film of MgTe₂ (100) [Pa-3] on Ge (100) [Fd-3m], fit 2 | ML-r²SCAN+rVV10 with HSE06 band edges | valence offset (film less substrate): -0.8 eV
Ta2VN5 (space group Cmcm), (131) surface, from the bulk band edges | ML-r²SCAN | ionization potential: 5.7 eV
Fe₅AgSe₈(0 0 1) surface (space group P-42m, tetragonal) | ML-r²SCAN | surface energy: 0.2 J/m²
junction between GaSb and In₀.₅Al₀.₅As₀.₅₆₂₅Sb₀.₄₃₇₅ (substrate: InAs(001)) | ML-HSE06+SOC (remark: this method failed a lab check) | hole barrier from the first layer into the second: 0.5 eV
Pd₁₂Cu₃Al₆YLa₂ (space group R-3m, rhombohedral) | ML-r²SCAN | estimated band gap: 0.0 eV
Sn-terminated Zr₂SnC (0001)–Mo (110) interface | ML-r²SCAN+rVV10 (remark: this method failed a lab check) | work of separation: 3.5 J/m²
Zn₅MgBa₆ (space group Cmmm, orthorhombic) | ML-r²SCAN | plasma frequency: 3.6 eV
LaW2Ge2C (space group P4/mmm), (111) surface | ML-r²SCAN | work function: 4.0 eV
TlTi₂Li₃Si₂O₁₀ (space group Pm, monoclinic) | ML-HSE | electronic permittivity: 3.5
Al (110) contact to 1L-WSSe (S side down) | ML-r²SCAN+rVV10 | unrelaxed work of separation: 0.6 J/m²
Zr-terminated CaZrO₃ (010)–Ce (001) interface | ML-r²SCAN+rVV10 with HSE06 band edges | electron barrier: 1.0 eV
CuBaP (space group P6₃/mmc, hexagonal) | ML-HSE | estimated band gap: 0.1 eV